Surrogate-model predictions

{"compound": "zinc-blende CdTe", "space_group": "F-43m", "system": "nearest-neighbor pair of Hf at a Cd site and substitutional Cl on the Te sublattice", "method": "ML-estimated HSE06", "binding energy of the complex formed via Cl_Te(+1) + Hf_Cd(+2) → Cl_Te–Hf_Cd(+3) [eV]": -0.61}
{"compound": "4H-SiC", "system": "one H atom in an interstitial position with one Se atom in place of a host C atom as its nearest neighbour", "method": "ML-predicted HSE06", "pair binding energy (Se_C(+2) + H_i(+1) → Se_C–H_i(+3)) [eV]": -0.78}